These calculated values have been blurred a little, so none is exact

With approximate HSE, we obtain for B on Si's site next to O on C's site in 3C-SiC (F-43m) a binding energy (positive if they attract) (between neutral defects) of 3.95 eV.
Calculations on an Y–Cl defect pair (Y_Al–Cl_O) in α-aluminum(III) oxide with approximate HSE yield a binding energy (positive if they attract) (between neutral defects) of 0.79 eV.